Crystal & Symmetry & Functional & Remark & R2SCAN gap without the coupling [eV] \\
\hline
TlPtPaS3 & Cmcm, #63 & ML-r2SCAN & - & 0.7 \\
Li3AgGe2S6 & P42/mmc & ML-r2SCAN & - & 2.0 \\
La2Dy2Mg2SiO11 & Cmm2, #35 & ML-r2SCAN & 4f levels left out & 3.8 \\
Li6Sr3Nb2S11 & P3m1, #156 & ML-r2SCAN & - & 1.7 \\
CaB2O4N4H6 & P21/c, #14 & ML-r2SCAN & - & 5.0 \\
Cs2TlBr5 & I4mm, #107 & ML-r2SCAN & - & 1.5 \\
LiZn2AlSe4 & I-42m, #121 & ML-r2SCAN & - & 2.6 \\
Hg6H9N3O5S & Cc, #9 & ML-r2SCAN & - & 1.5 \\